Estimated by a model fitted to DFT

aluminium nitride (space group P6$_{3}$mc), V$_{\mathrm{Al}}$-mediated Ta$_{\mathrm{Al}}$ diffusion, wurtzite, charge state -1 | estimated HSE06 | migration barrier: 2.98 eV
monoclinic ZrO2 (space group P21/c), Ag on Zr's site next to Sn on Zr's site | estimated HSE06 | E$_{b}$ (Ag$_{\mathrm{Zr}}^{3-}$ + Sn$_{\mathrm{Zr}}^{2-}$ ⇌ (Ag$_{\mathrm{Zr}}$-Sn$_{\mathrm{Zr}}$)$^{5-}$, positive = bound): -0.69 eV
romarchite (SnO), C on Sn's site next to Re on Sn's site | estimated HSE06 | E$_{b}$ (C$_{\mathrm{Sn}}^{0}$ + Re$_{\mathrm{Sn}}^{3+}$ ⇌ (C$_{\mathrm{Sn}}$-Re$_{\mathrm{Sn}}$)$^{3+}$, positive = bound): 0.63 eV
calcium difluoride (space group Fm-3m), nearest-neighbor Y$_{\mathrm{Ca}}$–Si$_{\mathrm{Ca}}$ pair | ML-predicted HSE06 | E$_{b}$ (Si$_{\mathrm{Ca}}^{2+}$ + Y$_{\mathrm{Ca}}^{+}$ ⇌ (Si$_{\mathrm{Ca}}$-Y$_{\mathrm{Ca}}$)$^{3+}$, positive = bound): -0.28 eV
c-diindium trioxide, nearest-neighbor Se$_{\mathrm{O}}$–Na$_{\mathrm{In}}$ pair | ML-estimated HSE06 | E$_{b}$ (Fermi level at the conduction band minimum, positive = bound): 0.53 eV
hafnium(IV) oxide (space group Pca2$_{1}$), nearest-neighbor Sr$_{\mathrm{Hf}}$–Al$_{\mathrm{Hf}}$ pair | ML-estimated HSE06 (remark: shallow levels aren't counted) | transition level ε(0/-) measured from the VBM: 0.97 eV
ordered Hf$_{0.5}$Zr$_{0.5}$O$_{2}$ (space group Pc), nearest-neighbor S$_{\mathrm{O}}$–Ge$_{\mathrm{Zr}}$ pair, compositionally ordered alloy | ML-HSE06 (remark: shallow levels aren't counted) | transition level ε(2+/0) measured from the VBM: 2.13 eV
diamond cubic Si (space group Fd-3m), Pt on Si's site next to interstitial vanadium (V, which isn't a vacancy) | estimated HSE06 | E$_{b}$ (Fermi level in the middle of the gap, positive = bound): 1.24 eV
zinc-blende gallium monoarsenide (space group F-43m), nearest-neighbor Si$_{\mathrm{As}}$–In$_{\mathrm{Ga}}$ pair | ML-HSE06 | E$_{b}$ (neutral pair from neutral constituents, positive = bound): -0.04 eV
Sc2O3 (space group Ia-3), Cl migration by the vacancy mechanism, bixbyite, on O's site, paired with a vacancy of O, charge +3 | ML-predicted r2SCAN | migration barrier: 1.76 eV
α-quartz SiO2 (space group P3221), Zn on Si's site next to a vacancy of O | ML-estimated HSE06 (remark: shallow levels aren't counted) | transition level ε(0/-) measured from the VBM: 4.09 eV
cubic gallium monophosphide, nearest-neighbor F$_{\mathrm{i}}$–Be$_{\mathrm{Ga}}$ pair | surrogate HSE06 (remark: shallow levels aren't counted) | transition level ε(0/2-) measured from the VBM: 1.08 eV
monoclinic gallium sesquioxide, nearest-neighbor Sb$_{\mathrm{Ga}}$–Mg$_{\mathrm{Ga}}$ pair | surrogate HSE06 | E$_{b}$ (Mg$_{\mathrm{Ga}}^{-}$ + Sb$_{\mathrm{Ga}}^{2+}$ ⇌ (Mg$_{\mathrm{Ga}}$-Sb$_{\mathrm{Ga}}$)$^{+}$, positive = bound): 0.91 eV
zinc-blende carborundum, nearest-neighbor V$_{\mathrm{Si}}$–Ag$_{\mathrm{C}}$ pair | estimated HSE06 | E$_{b}$ (Ag$_{\mathrm{C}}^{0}$ + V$_{\mathrm{Si}}^{0}$ ⇌ (Ag$_{\mathrm{C}}$-V$_{\mathrm{Si}}$)$^{0}$, positive = bound): 5.12 eV
tin(IV) oxide (space group P4$_{2}$/mnm), V$_{\mathrm{O}}$-mediated I$_{\mathrm{O}}$ diffusion, rutile, charge state +3 | ML-predicted r2SCAN | migration barrier: 2.46 eV
h-BN (space group P63/mmc), Zn on B's site next to interstitial K | ML-HSE06 | E$_{b}$ (Zn$_{\mathrm{B}}^{-}$ + K$_{\mathrm{i}}^{+}$ ⇌ (Zn$_{\mathrm{B}}$-K$_{\mathrm{i}}$)$^{0}$, positive = bound): 1.7 eV
cubic indium monophosphide (space group F-43m), nearest-neighbor Fe$_{\mathrm{i}}$–Ga$_{\mathrm{In}}$ pair | ML-estimated HSE06 | E$_{b}$ (Fermi level at the valence band maximum, positive = bound): 0.16 eV
wurtzite gallium mononitride, nearest-neighbor Be$_{\mathrm{i}}$–Ti$_{\mathrm{Ga}}$ pair | ML-predicted HSE06 | E$_{b}$ (Fermi level at the conduction band minimum, positive = bound): 0.68 eV
gallium(III) antimonide-I, nearest-neighbor Ta$_{\mathrm{Ga}}$–F$_{\mathrm{Sb}}$ pair | ML-HSE06 | E$_{b}$ (F$_{\mathrm{Sb}}^{2-}$ + Ta$_{\mathrm{Ga}}^{0}$ ⇌ (F$_{\mathrm{Sb}}$-Ta$_{\mathrm{Ga}}$)$^{2-}$, positive = bound): 0.66 eV
cubic BAs (space group F-43m), Fe on B's site next to a vacancy of As | ML-HSE06 (remark: shallow levels aren't counted) | transition level ε(-/2-) measured from the VBM: 1.69 eV
molybdenite (moly disulfide) (space group P6$_{3}$/mmc), nearest-neighbor F$_{\mathrm{i}}$–La$_{\mathrm{Mo}}$ pair | ML-HSE06 (remark: shallow levels aren't counted) | transition level ε(-/2-) measured down from the CBM: 0.69 eV
α-Al2O3 (space group R-3c), Mg on Al's site next to interstitial Li | estimated HSE06 | E$_{b}$ (Fermi level at the valence band maximum, positive = bound): 0.02 eV
alpha-germanium, nearest-neighbor Zn$_{\mathrm{Ge}}$–In$_{\mathrm{Ge}}$ pair | surrogate HSE06 (remark: shallow levels aren't counted) | transition level ε(2-/3-) measured from the VBM: 0.61 eV
B4 zinc monoxide, nearest-neighbor Ti$_{\mathrm{Zn}}$–Al$_{\mathrm{Zn}}$ pair | estimated HSE06 (remark: shallow levels aren't counted) | transition level ε(3+/2+) measured from the VBM: 1.89 eV
indium gallium zinc oxide (space group P2/m), nearest-neighbor Fe$_{\mathrm{Ga}}$–Be$_{\mathrm{Zn}}$ pair, compositionally ordered alloy | surrogate HSE06 (remark: shallow levels aren't counted) | transition level ε(0/-) measured from the VBM: 2.72 eV
hafnium(IV) silicate (space group I4$_{1}$/amd), Sb$_{\mathrm{i}}$ migration, zircon-type, charge state +1 | surrogate HSE06 | migration barrier: 0.62 eV
CdTe (space group F-43m), Co migration by the interstitial mechanism, zinc-blende, charge +1 | ML-r2SCAN | migration barrier: 0.42 eV
α-quartz germanium(IV) oxide, nearest-neighbor Y$_{\mathrm{Ge}}$–In$_{\mathrm{Ge}}$ pair | estimated HSE06 | E$_{b}$ (In$_{\mathrm{Ge}}^{0}$ + Y$_{\mathrm{Ge}}^{0}$ ⇌ (In$_{\mathrm{Ge}}$-Y$_{\mathrm{Ge}}$)$^{0}$, positive = bound): 1.18 eV
ordered Si$_{0.5}$Ge$_{0.5}$ (space group F-43m), La$_{\mathrm{i}}$ migration, ordered zinc-blende, charge state +3 | estimated HSE06 | migration barrier: 1.57 eV